Estimates, from a fitted model

For each compound: ML-estimated Poisson's ratio; ML-estimated Young's modulus [GPa]
Ba0.92Ni4Sb6.56Ge5.44, 0.26 120
Al0.76Ge0.04Co6.32W0.88, 0.29 260
Ni4Sb5.92Sn6.08, 0.28 110
Br0.8Cl0.2, 0.28 12
dysprosium zinc phosphide (DyZn3P3), 0.24 120
vanadium potassium iron antimonide (V0.85K0.15Fe1.1Sb), 0.28 110
La2GeTeO4 (#57), 0.30 110
iridium zinc boride (Ir3ZnB2), 0.32 280
AlAs2Ru2, 0.30 180
Hf2AsS, 0.26 200
Ce0.51Zr0.49O2, 0.32 220
zirconium titanium bromide (Zr0.8Ti0.2Br3.1), 0.27 23
MnGaCu2, 0.33 110
SrNi2Si2O7, 0.29 130
zirconium chromium oxide (Zr4CrO5), 0.28 240
Ag0.99Cu0.01 intermetallic, 0.37 80